Ca7La5Os4O24 (P1) was studied in ML-r2SCAN, without spin-orbit coupling, over all directions, where its CBM effective mass equals 12 mₑ. Within ML-HSE06 with spin-orbit coupling where it matters, averaged at 300 K, over all directions, Zn2Ge2AsP3 (C2, monoclinic) is found to have an average hole effective mass (HSE06) of 0.4 mₑ. the tetragonal Ba2Nb5O9(001)/bixbyite Lu2O3(100) interface was studied in ML-r2SCAN+rVV10 with HSE06 band edges (remark: this method failed a lab check), where its n-type Schottky barrier height equals 1.8 eV. Cs2NaTa2As3O14 (P-1) was studied in ML-DFT-r2SCAN, where its CBM effective mass equals 1.4 mₑ. boron in hexagonal close-packed cobalt at 550 K was studied in ML-DFT-r2SCAN, where its intergranular segregation free energy equals -1.3 eV. Within ML-DFT-r2SCAN, La3Pd8Sb4 (Fm-3m) is found to have a bulk modulus B of 106 GPa. Within ML-r2SCAN with HSE06 band edges, S on As's site in FeAs2 (Pnnm) (remark: further charges may be stable) is found to have a (+/0) defect level above the top of the valence band of 1.0 eV. Within ML-DFT-r2SCAN, a (01-1) slab of Hf5RuRh3C (P-1, triclinic) is found to have a workfunction of 4.1 eV. A beryllium-for-boron substitution in beta-CaB4O7 was studied in ML-DFT-HSE06 (remark: further charges may be stable), where its (0/-) defect level above the top of the valence band equals 1.0 eV. Within ML-r2SCAN+rVV10, SnSiS4 (P-4m2, tetragonal) is found to have an elastic shear modulus of 17 GPa. Within ML-r2SCAN+rVV10 with HSE06 band edges, t-ZrO2(100) covered by trigonal SrSb2O6(10-11), fit 3 is found to have a VBO (SrSb2O6 relative to ZrO2) of -0.7 eV. The (101) surface of LiSr2Ge3 (Pnnm) was studied in ML-DFT-r2SCAN, where its specific surface energy equals 0.7 J m-2. the hexagonal Co(0001)/cubic SrS(100) interface was studied in ML-r2SCAN+rVV10 with HSE06 band edges (remark: this method failed a lab check), where its n-type Schottky barrier height equals 0.8 eV. Within ML-DFT-r2SCAN, In in Rh at 900 K is found to have an intergranular segregation free energy of -0.5 eV. the Pd2TlTe3 bilayer was studied in ML-r2SCAN+rVV10 (remark: this method failed a lab check), where its interlayer separation energy equals 0.59 J m-2. Mg(H2PO4)2·2H2O (P21/c) was studied in ML-r2SCAN+U+rVV10, where its m_h* equals 13 mₑ. Interstitial sulfur in AlAsS4 (P-1, triclinic) was studied in ML-r2SCAN+rVV10 with HSE06 band edges (remark: further charges may be stable), where its (+/0) defect level above the top of the valence band equals 0.6 eV. Within ML-r2SCAN with HSE06 band edges, a potassium-for-barium substitution in Ba2LaSbO6 (R-3, rhombohedral) (remark: further charges may be stable) is found to have a (0/-) defect level above the top of the valence band of 0.9 eV. CsTlCd3F8 (C2/m, monoclinic) was studied in ML-DFT-r2SCAN, where its elastic shear modulus equals 16 GPa. BaAuMg2P (I4mm, tetragonal) was studied in ML-DFT-r2SCAN, where its intraband plasma frequency equals 3.6 eV. Within ML-DFT-r2SCAN, a (111) slab of Co2Ni2Pt5 (P4/mmm, tetragonal) is found to have a workfunction of 5.0 eV. Paired Ge-on-Sr and Sr-on-Ge antisites in Sr2Ge (Pnma, orthorhombic) (charge: 0) was studied in ML-DFT-r2SCAN, where its formation energy of a pair of neighbouring anti-site defects equals 4.7 eV. Within ML-r2SCAN with HSE06 band edges, RhSn2 in contact with AlAs(001) (remark: this method failed a lab check) is found to have an n-type Schottky barrier height of 0.9 eV. amorphous Si0.87Mg0.07B0.06O1.9 was studied in ML-r2SCAN+rVV10 (remark: a learned potential made the glass), where its Young's modulus of elasticity equals 66 GPa. Within ML-r2SCAN+U, SrCaNi2C4O12 (Pm, monoclinic) is found to have a m_h* of 4 mₑ. Within ML-HSE06 on a learned potential's paths, oxygen vacancy (v_O) diffusion in GaGeH3CO3 (P-1, triclinic) (ion charge: -2, path: the easiest) is found to have a migration barrier E_m of 1.0 eV. PrIn3N2 (Pna2_1, orthorhombic) was studied in ML-DFT-r2SCAN, where its bulk modulus B equals 64 GPa. amorphous K2O-HfO2-ZrO2 (27.9 mol% HfO2 and 25 mol% ZrO2, balance K2O) was studied in ML-r2SCAN+rVV10 (remark: a learned potential made the glass), where its E_form equals -2.8 eV/atom. A (20-21) slab of C5Tl2B8 (P-6m2, hexagonal) was studied in ML-DFT-r2SCAN, where its workfunction equals 4.1 eV. Within ML-DFT-r2SCAN, Ni67Ti33 glass (remark: a learned potential made the glass) is found to have a density of 7.5 g/cc. A (001) slab of Al2Si4O11 (P-1, triclinic) was studied in ML-r2SCAN+D4, where its ionization potential (IP) equals 7.2 eV. the interface of GaSb with InxAl1−xSb (x = 0.5625), strained to In0.5625Al0.4375Sb (001) was studied in ML-HSE06 + SOC (remark: this method failed a lab check), where its VBO (GaSb relative to In0.5625Al0.4375Sb) equals 0.4 eV.